Machine-learning estimates, not calculations

Within ML-estimated r²SCAN+rVV10, P63/mmc AuSn(10-10) on Pm-3m NiAl(110) is found to have a work of separation W_sep of 1.8 J/m2. the Hf (0001)/Al₂O₃ (112̄0) (corundum type) interface was studied in ML-estimated r²SCAN+rVV10 (remark: this method failed a lab check: a work of adhesion's change between two substrates), where its work of separation W_sep equals 2.3 J/m2. Within ML-estimated r²SCAN+rVV10, cubic V (110) grown on orthorhombic AuSn₄ (001) is found to have a work of separation W_sep of 2.8 J/m2. Within ML-estimated r²SCAN+rVV10, rhombohedral Ni₃C (011̄2) grown on orthorhombic WP₂ (010) is found to have a work of separation W_sep of 3.3 J/m2. Pm-3m ScPd3(110) on P63/mmc Mg(0001) was studied in ML-estimated r²SCAN+rVV10, where its work of separation W_sep equals 3.2 J/m2. Within ML-estimated r²SCAN+rVV10, cubic K₃AuO (110) grown on tetragonal Cu₂ZnGeS₄ (001) is found to have a work of separation W_sep of 0.8 J/m2. Within ML-estimated r²SCAN+rVV10, cubic Co₂MnGa (100) grown on cubic Ag (100) is found to have a work of separation W_sep of 3.2 J/m2. Within ML-estimated r²SCAN+rVV10, tetragonal MgGeP₂ (001) grown on tetragonal AlGaAs₂ (100) [zincblende (110)] is found to have a work of separation W_sep of 1.6 J/m2. Within ML-estimated r²SCAN+rVV10, Cmcm NiB(010) on R-3m Sr3V2O8(0001) (remark: this method failed a lab check: work of separation) is found to have a work of separation W_sep of 0.5 J/m2. the CoAl (110)/rock salt-type TiN (110) interface was studied in ML-estimated r²SCAN+rVV10 (remark: this method has passed no lab check, and failed one on pairs that react), where its work of separation W_sep equals 3.1 J/m2. I4/mcm CuAl2(101) on Im-3m W(111) was studied in ML-estimated r²SCAN+rVV10, where its work of separation W_sep equals 4.3 J/m2. orthorhombic Hf₃AlN (021) grown on cubic Au (100) was studied in ML-estimated r²SCAN+rVV10, where its work of separation W_sep equals 4 J/m2. Within ML-estimated r²SCAN+rVV10, rhombohedral Pt₂Te₃ (0001) grown on cubic Na₂S (111) (remark: this method failed a lab check: work of separation) is found to have a work of separation W_sep of 0.3 J/m2. cubic FeCo (110) grown on trigonal MgBr₂ (0001) was studied in ML-estimated r²SCAN+rVV10 (remark: this method failed a lab check: work of separation), where its work of separation W_sep equals 0.3 J/m2. monoclinic Ni₃Sn₄ (001) grown on cubic RuAl (110) was studied in ML-estimated r²SCAN+rVV10, where its work of separation W_sep equals 3.1 J/m2. hexagonal Pd₂Si (101̄0) grown on rhombohedral SrZrN₂ (101̄4) was studied in ML-estimated r²SCAN+rVV10 (remark: this method failed a lab check: work of separation), where its work of separation W_sep equals 2.3 J/m2.